Estimates, from a fitted model

ML-estimated highest phonon frequency [cm-1]
AgKO2 is 590
Pr4SiNi2O10 is 870
Ge2H2O3 [R-3] is 2100
C6NaSi3V5 is 770
O14S3Ta2 is 1300
LaGa3Rh4O12 [R32] is 690
CCl6Rb2 is 860
BaPb3PtS6 is 320
AlGeMg is 310
Cl3Na3O9Sc2 is 910
LiFeNbRbO5 is 890
Co3HNb4O14 is 1200
Na2CoTeF8 is 570
AuSe5Tl is 260
Br2H10N2Pt3 [P21/c] is 2700
FeO8RbS2 is 1300
BeGeO8Rb2Ti2 is 1000
Mn0.3Ni0.7CO3 is 1500
Na3Ta0.9Sb0.1O8 is 890
OP6S12Zn4 is 670
Cd0.4Mg0.6O is 540
CuO4Sr2 is 570
Bi2CoMnO6 is 640
CaMg1.47Zn0.53N2 [P-3m1] is 580